Estimates, from a fitted model

ML-estimated band gap energy [electron volts]
SmInP2 is 1.21
CdS0.47Se0.53 is 1.99
Ba0.99Hg0.01Te is 3.28
CrBiSe3 is 0.38
Mg0.07Ni0.93O is 3.85
KBaTb5O9 is 4.71
Cs2Li1.84Na0.16GeO4 is 5.02
CdBr0.06Cl1.94 is 5.85
Cs2Cd3(Tb4O7)4 is 4.23
In0.25Al4.75C3N is 2.15
NaLa2NbO6 is 3.98
BiCl2.97Br0.03O9 is 4.55
In2HgSe3.7O0.3 is 1.34
Ag6SbS5Br is 1.42
LiBi2I7 is 1.66
YBe2Fe5O11 is 2.00
K0.68Tl0.12Fe1.6Se2 is 0.62
Ca4Tm3S8Cl is 3.27
As32Ir6S21 is 1.23
ZrS0.95Se0.05O is 3.13
Ag3.88Rb0.12P2S7 is 2.68
MnIn2PbSe5 is 1.38
Cs2Na0.6K0.4TbCl6 is 6.77
CoC2Br2O0.08N1.92 (C2/m) is 3.18